All results below come from a machine-learned surrogate that estimates what the named method would give; none is a calculation or measurement. Some random noise has been added.

For B substituting for Si located at the Si(110)/Ca5Ge3 boundary (remark: an idealized interface), the best-site segregation energy expected from ML-estimated r2SCAN is -0.31 eV.
Question: For the Ag(111)/ζ-Fe2N-type W2C(111) boundary decorated with 10.2 atoms/nm² of F (remark: this method has passed no lab check, and failed one on pairs that react), what is the relaxed separation energy per unit area in ML-estimated r2SCAN+rVV10? Answer: 0.8 J/m2.
The short answer is that the ML-estimated HSE06 binding energy (neutral pair relative to its separate neutral parts, positive if bound) for substitutional As on the Si site with Cd substituting for Si as its nearest neighbour in Si is 1.3 eV.
In this work, the binding energy (drop in energy from two distant neutral defects to one neutral pair) for the Ru interstitial and one Au atom in place of a host Ge atom on neighbouring sites in SiGe at the ML-estimated HSE06 level is about 1.7 eV.
The ML-estimated HSE06 prediction for the pairing energy (isolated neutral defects minus neutral pair, positive if bound) of interstitial Mn next to substitutional Be in silicon is 2.41 eV.
As for As on a host lattice site where Ta3Au meets Si(110) (remark: an idealized interface), the energy of segregation (dopant at the optimal interface site minus dopant in the semiconductor) with ML-estimated r2SCAN comes out at -0.54 eV.
Checked the ML-estimated HSE06 neutral complex binding energy for the Co_Sn substitutional defect in the first coordination shell of the V_O defect in litharge-type SnO and got 0.66 eV.
When the Cr interstitial adjacent to Nb substituting for La in hexagonal La2O3 is treated with ML-estimated HSE06, the neutral-pair binding energy is about 2.54 eV.
For reference, the ML-estimated HSE06 binding energy (cost of moving the two defects far apart, all species neutral) for substitutional Mg on the Al site in the first coordination shell of a single Ta interstitial in AlN (P63mc) is 6.0 eV.
